Surrogate-model predictions

1. GaN, defect pair of substitutional Y on the Ga site and substitutional Mg on the Ga site: ML-predicted HSE06 complex binding energy (positive means attraction) for neutral defects 0.08 eV